These calculated values have been blurred a little, so none is exact.

For PtSTe on In2Se3-oct (remark: unreliable, as it has next to no gap), approximate r²SCAN+rVV10 with HSE06 band edges gives the conduction-band offset (PtSTe minus In2Se3-oct) as 1.3 eV.
Within approximate PBE0, the metastable (2-/-) defect level above the top of the valence band for a tin-site vacancy (VSn) in rutile SnO2 (No. 136) (remark: the host may rearrange around v_Sn(-1); v_Sn can rearrange into a lower defect) comes to about 1.91 eV.
Turning to crystalline HfZr on amorphous HfO2 with 4.5 O/nm² between them (remark: a learned potential made the glass), the approximate r2SCAN work of adhesion Wad for rigid separation amounts to about 3.39 J/m2.
The association energy (neutral defects, positive means attraction) obtained with approximate HSE06 for a nitrogen–nitrogen defect pair (NO–NO) in cassiterite (SnO2) is 0.44 eV.
If you need the energy at the substitutional site in the third Si atomic layer relative to the main interface site for an interfacial Be_Ge or Be_Si defect in the Si0.5Ge0.5/Si(001) heterostructure (1.69×10¹⁴ per cm²) (remark: the alloy is an ordered stand-in), approximate r2SCAN gives 0.45 eV.
The approximate r2SCAN result for the E_seg at the most stable site of platinum containing dissolved rhenium at 500 kelvin is about -0.40 eV.
In the case of C migration by the interstitial mechanism in InGaAs2 (P-4m2, ordered zinc-blende, charge 0, unpaired electrons: 2) (remark: The search reached its limit of time before it had tried every likely hop, so a lower path is likelier than usual; In r2SCAN, with 0 unpaired electrons, a form that isn't compact lies up to 0.2 eV below the one that the barrier counts from; In r2SCAN, at the highest saddle, a mostly filled level lies 0.22 eV above the host's conduction edge, so with that method's gap the defect may not hold this charge there; In HSE06 the form with 0 unpaired electrons is 0.08 eV lower, and its own barrier is 0.68 eV), the upper bound for the barrier height of long-range 3-D migration from approximate r2SCAN is 2.06 eV.
The acceptor ionization energy (-/0) for a lanthanum atom occupying a hafnium lattice site (LaHf) in monoclinic HfO2 (No. 14), according to approximate r2SCAN, is about 0.07 eV.
We report the approximate r2SCAN solute energy within Al0.25Ga0.75N referenced to that within GaN for Zn in place of Al or Ga at the interface of Al0.25Ga0.75N on GaN(0001) (2.85×10¹⁴ per cm²) as about 0.08 eV.
In approximate r2SCAN, the upper bound for the barrier height of long-range 3-D migration associated with vacancy-assisted diffusion of substitutional sulfur on oxygen sites in wurtzite ZnO (No. 186, net charge 0) (remark: In r2SCAN, at the highest saddle, a mostly filled level lies 0.18 eV above the host's conduction edge, so with that method's gap the defect may not hold this charge there) is about 3.35 eV.
Approximate r2SCAN (4-/2-) defect level above the top of the valence band for Ti on Hf's site next to a vacancy of O in HfO2 (Pca21): about 4.91 eV.
For bilayer InSb2S4Cl, the W_sep expected from approximate r²SCAN+rVV10 is 0.15 J/m2.
With exchange and correlation described by approximate HSE06 with spin–orbit coupling, the change in n-type Schottky barrier height for Ga for Ge in plane 3 (site 3, with 2 Ge and 2 Si as neighbours) at a contact of amorphous Ti0.50(Si,Ge)0.50 on Si0.5Ge0.5, sample 10 is about 0.27 eV.
